Fe71Si22B7 glass (at.%) by ML-r²SCAN (remark: a learned potential made the glass; the modulus is about 15% above a fully relaxed glass's) -> Young modulus 164 GPa
Ta8In4Te75S13 glass (at.%) by ML-r2SCAN+rVV10 (remark: a learned potential made the glass) -> Young modulus 21.3 GPa
(SiO2)0.795(Y2O3)0.157(Al2O3)0.048 glass by ML-r2SCAN+rVV10 (remark: a learned potential made the glass) -> Young modulus 80 GPa
(WO3)0.404(GeO2)0.292(Ga2O3)0.124(ZnO)0.18 glass by ML-r2SCAN+rVV10 (remark: a learned potential made the glass) -> Young modulus 48.5 GPa
In2O3–Ga2O3–SnO2 glass (64.6 mol% In2O3, 12.4 mol% Ga2O3, 23 mol% SnO2) by ML-r2SCAN+rVV10 (remark: a learned potential made the glass) -> Young modulus 112 GPa
Ge23As41Te24Se12 glass (at.%) by ML-r2SCAN+rVV10 (remark: a learned potential made the glass) -> Young modulus 25.6 GPa
C88O12 glass (at.%, density 2.649 g/cm³) by ML-r2SCAN+rVV10 (remark: a learned potential made the glass) -> Young modulus 388 GPa
Fe54Si20P26 glass (at.%) by ML-r²SCAN (remark: a learned potential made the glass; the modulus is about 15% above a fully relaxed glass's) -> Young modulus 169 GPa
amorphous Si48Zr31Ti21 oxide by ML-r2SCAN+rVV10 (remark: a learned potential made the glass) -> Young modulus 84 GPa
amorphous Al14Te49Se37 by ML-r2SCAN+rVV10 (remark: a learned potential made the glass) -> Young modulus 20.1 GPa
amorphous N37Li37Al26 oxide by ML-r2SCAN+rVV10 (remark: a learned potential made the glass) -> Young modulus 65 GPa
amorphous W46Co28P16Sn10 by ML-r²SCAN (remark: a learned potential made the glass; the modulus is about 15% above a fully relaxed glass's) -> Young modulus 168 GPa
amorphous Ge21Nb32Se47 by ML-r2SCAN+rVV10 (remark: a learned potential made the glass) -> Young modulus 53 GPa
(SiO2)0.421(HfO2)0.409(B2O3)0.17 glass by ML-r2SCAN+rVV10 (remark: a learned potential made the glass) -> Young modulus 71 GPa
Zr0.75Lu0.1Si0.09Y0.06O1.126N0.53 glass by ML-r2SCAN+rVV10 (remark: a learned potential made the glass) -> Young modulus 139 GPa
Mo32B47H21 glass (at.%, density 2.052 g/cm³) by ML-r2SCAN+rVV10 (remark: a learned potential made the glass) -> Young modulus 223 GPa
(SiO2)0.64(ZrO2)0.21(HfO2)0.15 glass by ML-r2SCAN+rVV10 (remark: a learned potential made the glass) -> Young modulus 76 GPa
amorphous B88H12 at 2.482 g/cm³ by ML-r2SCAN+rVV10 (remark: a learned potential made the glass) -> Young modulus 404 GPa
Hf0.62Si0.38O1.263N0.491 glass by ML-r2SCAN+rVV10 (remark: a learned potential made the glass) -> Young modulus 138 GPa
Hf0.6Al0.4O0.385N0.943 glass by ML-r2SCAN+rVV10 (remark: a learned potential made the glass) -> Young modulus 176 GPa
amorphous Co78P14Fe8 by ML-r²SCAN (remark: a learned potential made the glass; the modulus is about 15% above a fully relaxed glass's) -> Young modulus 159 GPa
Zr71Pt13B16 glass (at.%) by ML-r²SCAN (remark: a learned potential made the glass; the modulus is about 15% above a fully relaxed glass's) -> Young modulus 89 GPa
amorphous Y88Ti12 oxide by ML-r2SCAN+rVV10 (remark: a learned potential made the glass) -> Young modulus 115 GPa
C53Si27H20 glass (density 2.109 g/cm³) by ML-r2SCAN+rVV10 (remark: a learned potential made the glass) -> Young modulus 144 GPa